Estimated by a model fitted to DFT

monoclinic HfO2, substitutional Mo on the Hf sublattice next to a Ni_i interstitial by estimated HSE06 (remark: shallow levels aren't counted) → ε(+2/+1) − E_V 2.92 eV